Surrogate-model predictions (not simulated directly)

Within ML-DFT (r2SCAN), Sn6AgCa12 (R-3) is found to have a resistivity times mean free path of 95 ×10⁻¹⁶ Ω m².